Throughout this document, values are a machine-learned model's estimates of what the named functional would produce, not calculations or measurements. Some random noise has been added.

Turning to the La_Si–Ru_Si center in Si-I, the estimated HSE06 E_b (> 0 is attractive) for neutral defects amounts to about 2.22 eV.
Property: interstitial-to-cluster binding energy; system: a vacant site bordered by three Sb in substitutional positions in diamond cubic Si after capturing the Au_i defect (remark: all defects neutral); estimated HSE06 value: 3.57 eV.
For reference, the estimated HSE06 complex binding energy (neutral defects, positive means attraction) for the Pd–Cr complex (PdSi–CrSi) in elemental silicon is 0.87 eV.
The table lists the estimated HSE06 total binding energy for a vacant site bordered by one Sb and three Be in substitutional positions in Si (remark: all defects neutral) as about 7.2 eV.
Estimated HSE06 binding energy of the complex (neutral pair from neutral constituents, > 0 is attractive) for an iron–sodium defect pair (Fe(i)–Na(i)) in diamond cubic elemental silicon: about 1.0 eV.
Estimated HSE06 | a substitutional Co atom adjacent to Ta at an interstitial site in diamond-cubic germanium (Fd-3m) | association energy for neutral defects (isolated defects minus complex) | 2.7 eV
The predicted binding energy (positive if they attract) (between neutral defects) for a substitutional Pt dopant paired with a substitutional Sb dopant (PtGe–SbGe) in α-germanium, using estimated HSE06, is 1.2 eV.
System: the Mn_{i}–H_{i} center in silicon; functional: estimated HSE06; binding energy of the complex (neutral defects, positive = bound): about 1.57 eV.
The estimated HSE06 number for the total binding energy (fully separated minus clustered, neutral charge states throughout) of a vacancy with one N and two Ge on neighbouring lattice sites in diamond cubic silicon is about 3.2 eV.
Estimated incremental binding energy (separate cluster and interstitial minus the combined complex, all neutral) for the complex formed when an interstitial Al atom joins a monovacancy with four Zn substituted in its first shell in Ge (estimated HSE06): 3.0 eV.
Result for a Sc interstitial defect complexed with a substitutional Mo impurity in diamond cubic elemental silicon (Fd-3m), estimated HSE06 level, pair binding energy (energy cost of separating the pair) for neutral pair from neutral constituents: about 2.4 eV.
For a system consisting of a defect pair of Si-site Fe and Si-site Mg in zinc-blende Si0.5Ge0.5 (alloy in an ordered configuration), the estimated HSE06 binding energy Eb for neutral defects (isolated defects minus complex) is 0.5 eV.
For a vacancy with two C on neighbouring lattice sites in diamond-cubic Ge (Fd-3m), the total complex binding energy (summed formation energies of the neutral constituents minus that of the neutral cluster) expected from estimated HSE06 is 0.3 eV.
The estimated HSE06 value of the E_bind (neutral pair from neutral constituents, isolated defects minus complex) for the Sb-Se pair (SbGe–SeGe) in germanium is 0.97 eV.
Using estimated HSE06, we find that the stepwise interstitial binding energy for diamond cubic Si (Fd-3m, no. 227) containing the O interstitial attached to a cluster of two C substituted next to a vacancy (remark: all defects neutral) is 2.60 eV.
Going by estimated HSE06, the trapping energy (energy released when the neutral cluster binds one more neutral interstitial) for an extra H atom between lattice sites added to a vacancy with one Te on neighbouring lattice sites in α-Ge should be about 2.1 eV.
Entry for Ta_{i}–Li_{i} in diamond cubic Si (Fd-3m): estimated HSE06 binding energy (positive if they attract) (between neutral defects) = 0.97 eV.
For the defect in diamond-cubic Ge (Fd-3m) made by adding an extra H atom between lattice sites to a vacancy decorated with two S on adjacent substitutional sites, the estimated HSE06 neutral-interstitial binding energy is 1.8 eV.
